Machine-learning estimates, not calculations

TiSi(110) [Pnma] on a Ni$_{3}$P(110) [I$\bar{4}$] substrate; surrogate r2SCAN+rVV10; W$_{sep}$: 2.87 J/m2
Bi(01$\bar{1}$2) [R$\bar{3}$m] on a ZnF$_{2}$(100) [P4$_{2}$/mnm] substrate; surrogate r2SCAN+rVV10 (remark: this method failed a lab check: work of separation); W$_{sep}$: 0.3 J/m2
Ru$_{7}$B$_{3}$(10$\bar{1}$0) [P6$_{3}$mc] on a ScGe(010) [Cmcm] substrate; surrogate r2SCAN+rVV10; W$_{sep}$: 3.76 J/m2
Na(110) bonded to Al-ended Ti$_{3}$AlC$_{2}$(0001) (312 MAX type); surrogate r2SCAN+rVV10 (remark: this method has passed no lab check, and failed one on pairs that react); W$_{sep}$: 1.04 J/m2
Y$_{2}$BiO$_{2}$(001) [I4/mmm] on a Gd$_{2}$BiO$_{2}$(101) [I4/mmm] substrate; surrogate r2SCAN+rVV10; W$_{sep}$: 1.92 J/m2
NaBr(100) [Fm$\bar{3}$m] on a TbNiSb(100) [F$\bar{4}$3m] substrate; surrogate r2SCAN+rVV10; W$_{sep}$: 0.5 J/m2
P63/mmc Dy(0001) on P42/nmc ZrO2(101); surrogate r2SCAN+rVV10 (remark: this method failed a lab check: work of separation); W$_{sep}$: 2.2 J/m2
TmMg(100) [Pm$\bar{3}$m] on an Y$_{2}$BiO$_{2}$(101) [I4/mmm] substrate; surrogate r2SCAN+rVV10; W$_{sep}$: 2.29 J/m2
GaAs(111)A [F$\bar{4}$3m] on a TlInS$_{2}$(0001) [P6$_{3}$/mmc] substrate; surrogate r2SCAN+rVV10; W$_{sep}$: 0.32 J/m2
AlInN$_{2}$(100) [Pmc2$_{1}$] [wurtzite (11-20)] on a SrCN$_{2}$(01$\bar{1}$2) [R$\bar{3}$m] substrate; surrogate r2SCAN+rVV10; W$_{sep}$: 0.98 J/m2
P63/mmc Hf(0001) on Pm-3m NdCd(100); surrogate r2SCAN+rVV10; W$_{sep}$: 2.63 J/m2
P21/c SrBiO3(10-1) on R-3m B6As(10-11); surrogate r2SCAN+rVV10; W$_{sep}$: 3.7 J/m2
CoB(210) [Pnma] on an YMg(110) [Pm$\bar{3}$m] substrate; surrogate r2SCAN+rVV10; W$_{sep}$: 3.43 J/m2
TiAl(110) [P4/mmm] on a Ga(111) [Cmce] substrate; surrogate r2SCAN+rVV10; W$_{sep}$: 2.47 J/m2
NbC(100) [Fm$\bar{3}$m] on a PdGe(111) [Pnma] substrate; surrogate r2SCAN+rVV10; W$_{sep}$: 1.73 J/m2
Ca(111) on KMgF3(110) (cubic perovskite structure); surrogate r2SCAN+rVV10 (remark: this method failed a lab check: a work of adhesion's change between two substrates); W$_{sep}$: 0.63 J/m2
FeAs$_{2}$(001) [Pnnm] on a CaNb$_{2}$O$_{4}$(010) [Pbcm] substrate; surrogate r2SCAN+rVV10; W$_{sep}$: 1.39 J/m2
LaH$_{2}$(110) [Fm$\bar{3}$m] on a Cr(100) [Im$\bar{3}$m] substrate; surrogate r2SCAN+rVV10; W$_{sep}$: 1.41 J/m2
YRh$_{2}$(100) [Fd$\bar{3}$m] on a GaN(10$\bar{1}$0) [P6$_{3}$mc] substrate; surrogate r2SCAN+rVV10 (remark: this method failed a lab check: work of separation); W$_{sep}$: 2.8 J/m2
Ca$_{2}$Ta$_{2}$O$_{7}$(110) [Fd$\bar{3}$m] on a La$_{2}$Zr$_{2}$O$_{7}$(110) [Fd$\bar{3}$m] substrate; surrogate r2SCAN+rVV10; W$_{sep}$: 2.84 J/m2
CaSO$_{4}$(010) [Cmcm] on a PbSe(100) [Fm$\bar{3}$m] substrate; surrogate r2SCAN+rVV10; W$_{sep}$: 0.27 J/m2
LaCrO3(001) with a cubic TaN(100) overlayer; surrogate r2SCAN+rVV10 (remark: this method failed a lab check: work of separation); W$_{sep}$: 2.12 J/m2
R-3m BaSiF6(10-10) on Fd-3m ZnAl2S4(100); surrogate r2SCAN+rVV10; W$_{sep}$: 0.47 J/m2
Fm-3m CaTe(100) on P-3m1 MgCl2(0001); surrogate r2SCAN+rVV10; W$_{sep}$: 0.17 J/m2